formula & symmetry & functional & electron density of states mass [m_e] \\
\hline
Ag2YScSe4 & I-42m & ML-DFT (r2SCAN) & 1.84 \\
C$_{19}$H$_{16}$O & Cc & ML-DFT (r2SCAN) & 6.3 \\
NaTl2In3F12 & R-3m & ML-DFT (r2SCAN) & 1.04 \\
Mn1 S2 Se2 Y2 & Pccn & ML-r2SCAN+rVV10 & 0.90 \\
Ag2 Br5 F6 Nb1 Re1 & Cm & ML-r2SCAN+rVV10 & 14.1 \\
BaLaCuGaO5 & Cm & ML-DFT (r2SCAN) & 2.39 \\
As2 H16 N21 Se1 & P1 & ML-r2SCAN+rVV10 & 8.8 \\
Ba2 S4 Te1 & P2$_1$/m & ML-r2SCAN+rVV10 & 1.17 \\
Cu2 H24 Hf14 O18 & P$\bar{1}$ & ML-r2SCAN+rVV10 & 7.7 \\
Co1 Cs1 S3 Y1 & Cmcm & ML-r2SCAN+rVV10 & 4.1 \\
Co1 Li1 Mo2 O8 & C2/c & ML-r2SCAN+U & 9.4 \\
Br6 Cs2 K1 Tb1 & Fm$\bar{3}$m & ML-r2SCAN+rVV10 & 3.1 \\
As1 Ge1 O6 Tl1 & P2/m & ML-r2SCAN+rVV10 & 0.213 \\
H8 N2 O8 P2 V1 & P4bm & ML-r2SCAN+U+rVV10 & 16.9 \\
Tl2IBr3 & Ibam & ML-r2SCAN+rVV10 & 2.8 \\
BiFeV2O8 & P-3m1 & ML-DFT (r2SCAN) & 8.2 \\
NiInF3 & Pm-3m & ML-DFT (r2SCAN) & 1.34 \\
C$_{10}$H$_7$CuI$_7$O & Cmmm & ML-r2SCAN+rVV10 & 6.1 \\
Rb2BaPu3O12 & P-1 & ML-DFT (r2SCAN) & 7.0 \\
Hg1 Mg1 Te2 & C2/c & ML-r2SCAN+rVV10 & 0.69 \\
BiSb3S6 & R-3m & ML-r2SCAN+rVV10 & 0.40 \\
Cs1 In1 O2 & R$\bar{3}$m & ML-DFT (r2SCAN) & 0.33 \\
As3 Co1 Cs2 O10 & P2$_1$ & ML-r2SCAN+U & 13.4 \\
Fr2Tl2P2Au4O9 & Amm2 & ML-r2SCAN+rVV10 & 0.97 \\